Compound & Theory & Valence offset (film less substrate) [eV] \\
\hline
I4/mmm Ba2PbO4(001) on Amm2 BaTiO3(010), fit 3 & ML-r²SCAN+rVV10 with HSE06 band edges & 0.94 \\